Approximate values from a learned model for real and hypothetical materials

With ML-r2SCAN+U, we obtain for manganese orthotitanate [Pnma] an electron band mass of 1.24 mₑ.
With ML-r2SCAN, we obtain for one calcium and one germanium atom with their lattice sites swapped in CaSrGe$_4$O$_{10}$ [P$\bar{1}$] (charge: 0) an antisite pair formation energy (nearby sites) of 3.90 eV.